Values estimated by a neural network for real and hypothetical materials (not calculations).

ML-r2SCAN+rVV10 with HSE06 band edges run on Tl(0001) on LaScO3(001) (orthorhombic perovskite structure) finished: Schottky barrier to the conduction band = 2.41 eV
ML-r²SCAN run on (001)-oriented InAu6Sb surface (I4/mmm) finished: work function φ = 4.67 eV
ML-HSE06 + spin-orbit coupling run on In0.25Al0.25Ga0.5As0.75P0.25/AlAs0.75P0.25 on GaAs(110) (remark: this method failed a lab check) finished: valence band offset E_v(In0.25Al0.25Ga0.5As0.75P0.25) − E_v(AlAs0.75P0.25) = 0.50 eV
ML-PBEsol run on MnCuS2 (I-42d) finished: resistivity ρ at 300 K = 44.6 uOhm cm
ML-r²SCAN run on ReSi contact on 4H-SiC(0001) finished: interface energy per unit area = 1.97 J m-2
ML-r²SCAN run on LiCeCu2P2 (P-3m1), (01-11) surface finished: work function φ = 3.17 eV
ML-r²SCAN run on CrO3 (P21/c), temperature: 300 finished: isotopically pure average lattice thermal conductivity at 300 K (r2SCAN, BTE) = 1.70 W m-1 K-1
ML-r²SCAN run on Cu5Ni5PIr (F-43m) finished: bare plasma frequency ω_pl = 3.57 eV
ML-r2SCAN with HSE06 band edges run on Pt2Ga3 contact on Si(110), with interfacial Hf (remark: this method failed a lab check) finished: Schottky barrier to the conduction band = 0.55 eV
ML-r²SCAN run on crystalline NbAl electrode on a-HfO2 (remark: a learned potential made the glass) finished: unrelaxed W_ad = 2.52 J m-2
ML-r2SCAN with HSE06 band edges run on Mg3N2 (P-3m1), N_i defect, at the chemical potential limit most favorable to the defect (remark: further charges may be stable) finished: ΔH_f (E_F = E_VBM + E_g/2) = 3.04 eV
ML-r²SCAN run on Cu2La5Ge (I4/mcm) finished: bare plasma frequency ω_pl = 2.15 eV
ML-r2SCAN+rVV10 with HSE06 band edges run on TiSi(110)/BaPdS2(110) (remark: this method failed a lab check) finished: Schottky barrier to the conduction band = 0.05 eV
ML-r²SCAN run on (102)-oriented CdScHo surface (Pnma) finished: work function φ = 3.39 eV
ML-HSE06 run on (101)-oriented SmSeF surface (P4/nmm), from the bulk band edges (remark: 4f levels left out) finished: valence band maximum below the vacuum level = 6.22 eV
ML-r2SCAN+rVV10 with HSE06 band edges run on F-43m SiGe(110) on P63/mmc CuGaO2(10-10) finished: valence band offset E_v(SiGe) − E_v(CuGaO2) = 1.42 eV
ML-HSE06 run on C12H8Ag2FeN8 (C2/c) finished: estimated energy band gap = 3.52 eV
ML-r2SCAN+U+rVV10 run on Ca6MnAg2K (P1) finished: E_f = -0.06 eV/atom
ML-r²SCAN run on (100)-oriented V2Se surface (Pbcm) finished: r²SCAN adsorption energy of H2O = -0.84 eV
ML-r²SCAN run on Ru3Cu2Ni2P (Pn-3m) finished: modulus of elasticity in shear = 79 GPa
ML-r2SCAN+rVV10 with HSE06 band edges run on CaAg(111)/cubic C(100) (remark: this method failed a lab check) finished: Schottky barrier to the conduction band = 4.27 eV
ML-r2SCAN+rVV10 with HSE06 band edges run on o-Cu5CsS3, v_Cs defect (remark: further charges may be stable) finished: charge-state transition level (0/-1) referenced to the VBM = 0.01 eV
ML-r2SCAN+rVV10 with HSE06 band edges run on ZnIn2TeSe3 (P1), C on Se's site, in the growth that favours it most (remark: further charges may be stable) finished: ΔH_f (E_F = E_VBM + E_g/2) = 3.95 eV
ML-r2SCAN+rVV10 with HSE06 band edges run on TaAs2(20-1)/hexagonal MoTe2(0001) (remark: this method failed a lab check) finished: Schottky barrier to the conduction band = 0.68 eV
ML-GW (G₀W₀@r2SCAN) run on Ga2CdSiP4 (P1) finished: estimated energy band gap = 2.38 eV
ML-r²SCAN run on Rh4SrB (P6/mmm) finished: E_f = -0.31 eV/atom
ML-r²SCAN run on YGa6 contact on ZnO(000-1) finished: interface energy per unit area = -1.23 J m-2
ML-r²SCAN run on Sn2NiBeCe2 (P4/mbm) finished: average linear thermal expansion coefficient at 300 K = 12.0 ppm/°C
ML-r2SCAN+rVV10 run on amorphous Nb0.79Al0.19Mg0.02O2.28 (remark: a learned potential made the glass) finished: mass density = 4.07 g/cc
ML-r²SCAN run on BaNa3Si3 (C2/m) finished: modulus of elasticity in shear = 17.7 GPa
ML-r2SCAN+rVV10 run on (120)-oriented Ti2ZrGe surface (P42/n) finished: work function φ = 3.81 eV
ML-r2SCAN+rVV10 run on amorphous In0.43Sn0.37Si0.2O1.785 (remark: a learned potential made the glass) finished: per-atom formation energy = -2.01 eV/atom